In place of calculations or measurements, all entries below give a machine-learned model's estimate of what the named method would yield. Some random noise has been added.

Next is one Zr atom in an interstitial position at the Ge(111) face beneath a layer of Zr2Rh (remark: an idealized interface), where ML-predicted r2SCAN puts the segregation energy (final minus initial energy as the dopant leaves the semiconductor interior for the best interface site) at about -3.68 eV.
As for a substitutional Ge atom at the boundary between Si(110) and a film of NiSi2 (remark: an idealized interface), the interfacial segregation energy (energy at the preferred interface site, taking the semiconductor interior as zero) with ML-predicted r2SCAN comes out at 0.29 eV.
The segregation energy (best interface site versus semiconductor bulk, negative values favour pile-up) that ML-predicted r2SCAN assigns to Se at a site normally held by Si at the interface between Na and SiGe(001) (remark: an idealized interface) is -1.3 eV.
The segregation energy (final minus initial energy as the dopant leaves the semiconductor interior for the best interface site) that ML-predicted r2SCAN assigns to LaIr5 (relaxed from COD 1523280) on Si(111) with one Zn atom in place of a host Si atom at the interface (remark: an idealized interface) is -2.3 eV.
[ML-predicted r2SCAN] The interface segregation energy (referenced to the dopant inside the semiconductor, negative if the best interface site attracts it) for substitutional C on the Si site at the boundary between Si(110) and a film of Lu (hcp) (remark: an idealized interface) is -0.7 eV.
As for one Cu atom in an interstitial position located at the Si(001)/amorphous Lu0.8Ti0.2O1.6 boundary (remark: an idealized interface; a learned potential made the glass), the segregation energy (energy change on moving the dopant from inside the semiconductor to its most stable interface site) with ML-predicted r2SCAN comes out at -0.4 eV.
The value we adopt for the ML-predicted r2SCAN segregation energy (best interface site versus semiconductor bulk, negative values favour pile-up) of a single Ga atom replacing Si at the interface of SiGe(001) with an overlayer of YCu2 (remark: an idealized interface) is -0.6 eV.
The ML-predicted r2SCAN value of the dopant segregation energy (best interface site relative to the semiconductor interior, negative if the interface is preferred) for an interface between Hf5Si3 (Mn5Si3 type) and Ge(110) containing one Cu atom in an interstitial position (remark: an idealized interface) is about -1.3 eV.
Evaluating the interface segregation energy for the Fe_i defect at the Si(001) face beneath a layer of VN (remark: an idealized interface) with ML-predicted r2SCAN gives -1.1 eV.
For an extra Fe atom between lattice sites at the plane of contact between LaZn4 and Si(001) (remark: an idealized interface), the interface segregation energy (referenced to the dopant inside the semiconductor, negative if the best interface site attracts it) at the ML-predicted r2SCAN level of theory is about -2.2 eV.
In the ML-predicted r2SCAN description of an extra Na atom between lattice sites at the plane of contact between Cr and SiGe(110) (remark: an idealized interface), the best-site segregation energy is -0.9 eV.
With exchange and correlation described by ML-predicted r2SCAN, the dopant segregation energy (positive if the dopant prefers the semiconductor interior to every interface site) for a single Ti interstitial at the interface of amorphous Ta0.6Si0.4O2.3 on Si(001) (remark: an idealized interface; a learned potential made the glass) is -1.27 eV.
Q: What is the ML-predicted r2SCAN best-site segregation energy (interface minus semiconductor interior) for an interstitial Cl atom sitting between the LaZn film and the Si(001) surface (remark: an idealized interface)? A: about -6.1 eV.
Based on ML-predicted r2SCAN, the interfacial segregation energy (energy at the preferred interface site, taking the semiconductor interior as zero) for a single Fe interstitial at the interface that SiGe(001) forms with NiSi (remark: an idealized interface) is estimated at -2.3 eV.
The ML-predicted r2SCAN prediction for the segregation energy (best interface site versus semiconductor bulk, negative values favour pile-up) of one Mn atom in an interstitial position located at the Si(111)/Er5Si3 boundary (remark: an idealized interface) is -1.9 eV.
What does ML-predicted r2SCAN give for the segregation energy of the Cr3Si (A15)/Si(001) interface with the Zr interstitial (remark: an idealized interface)? -2.88 eV.
ML-predicted r2SCAN | a single vanadium interstitial in the interfacial region of Nb5Si3/Ge(001) (remark: an idealized interface) | dopant segregation energy | -4.0 eV
